Estimates for ideal, clean interfaces

estimated r2SCAN+rVV10 predicts that the TiW(110) [bcc (110)]/NbRh$_3$(110) interface has a work of separation of 5.24 J/m². estimated r2SCAN+rVV10 gives the HfSi$_2$(001)/ThN(111) interface a work of separation of 2.78 J/m². estimated r2SCAN+rVV10 gives Cu3NbSe4(110) with a K2PtCl6(110) overlayer a work of separation of 0.36 J/m². estimated r2SCAN+rVV10 predicts that the Ti$_5$Si$_3$(10-10)/Ba$_3$V$_2$O$_8$(0001) interface (remark: this method failed a lab check: work of separation) has a work of separation of 0.91 J/m². estimated r2SCAN+rVV10 gives the Pt(110)/orthorhombic BaTiO$_3$(100) interface (remark: this method failed a lab check: work of separation) a work of separation of 1.81 J/m². estimated r2SCAN+rVV10 gives the Ni$_3$N(11-21)/Ca$_2$Sn(001) interface (remark: this method failed a lab check: work of separation) a work of separation of 2.25 J/m². estimated r2SCAN+rVV10 predicts that Fm-3m LiCl(100) on Fm-3m HfO2(111) has a work of separation of 0.36 J/m². estimated r2SCAN+rVV10 gives the ZrN(100)/cubic ZnS(110) interface (remark: this method failed a lab check: work of separation) a work of separation of 1.02 J/m². estimated r2SCAN+rVV10 gives the Ru(0001)/NiAl(111) interface a work of separation of 4.18 J/m². estimated r2SCAN+rVV10 predicts that Fm-3m NdSe(100) on P-6m2 TaN(10-10) has a work of separation of 2 J/m². estimated r2SCAN+rVV10 predicts that the WC(10-10)/Pd$_4$S(001) interface has a work of separation of 3.42 J/m². estimated r2SCAN+rVV10 predicts that the Y$_4$C$_5$(110)/SiO$_2$(110) (I-42d) interface (remark: this method failed a lab check: work of separation) has a work of separation of 2.25 J/m².